Estimates, from a fitted model

For each compound: ML-estimated band gap [eV]; ML-estimated Debye temperature [K]
Ag0.07SePb0.93 is 0.32 161
Cu1.2Ag0.8CdGeS4 is 1.99 266
Ca2FeTa0.01Os0.99O6 is 1.23 488
RbAs2I3O13 is 3.86 253
Ag0.9Cu0.1InO2 is 2.59 302
Ho0.85Tb0.15AsO4 is 5.57 434
Cu2Zn0.28Mg0.72SnS4 is 1.54 305
ScPt0.75Pd0.25Sb is 0.46 304